BaZnAs2O7 in No. 14 | ML-DFT-HSE06 | estimated bandgap energy: 5.11 eV
BiSmO2Te in No. 107 | ML-DFT-HSE06 (remark: 4f levels left out) | estimated bandgap energy: 1.28 eV
Sr2Sb2O7 in Imma | an ML model of an optimally tuned hybrid with spin-orbit coupling | estimated bandgap energy: 4.36 eV
RhCr3S6 in No. 2 | ML-DFT-HSE06 | estimated bandgap energy: 0.84 eV